Machine-learning estimates, not calculations

At the ML-estimated HSE06 level, Ga(C)-Si(C) in 4H-SiC (No. 186) (remark: shallow levels aren't counted) shows a (0/-1) level's depth below the conduction band minimum of 1.48 eV.